Machine-learning estimates, not calculations

- 4H-SiC (P63mc), complex of the carbon vacancy and a silicon atom at an interstitial site: surrogate HSE06 charge-conserving binding energy for v_C(+1) + Si_i(+2) → v_C–Si_i(+3) 2.69 eV
- diamond cubic Si (Fd-3m), 1NN complex of In on the Si sublattice with substitutional Ag on the Si site: surrogate HSE06 (remark: shallow levels aren't counted) ε(0/-1) above the valence band maximum 0.67 eV
- ZrO2 (P42/nmc), vacancy-assisted Cl on O sites (with V_O) in the +3 charge state, tetragonal: estimated HSE06 migration energy 1.26 eV
- wurtzite AlN (P63mc), complex of Mg substituting for Al and substitutional Sn on the Al sublattice: surrogate HSE06 binding energy for all-neutral constituents 4.58 eV
- polar orthorhombic HfO2, Be on Hf's site next to interstitial Cu: estimated HSE06 (remark: shallow levels aren't counted) (+2/+1) level measured from the valence band maximum 0.72 eV
- zinc-blende GaAs, vacancy left by a missing As atom next to the Fe_Ga substitutional defect: ML-HSE06 binding energy (positive if they attract) (between neutral defects) 1.39 eV
- monoclinic Ga2O3, Li_Ga substitution paired with Lu replacing a Ga atom: ML-estimated HSE06 (remark: shallow levels aren't counted) transition level below conduction band (0/-1) 2.65 eV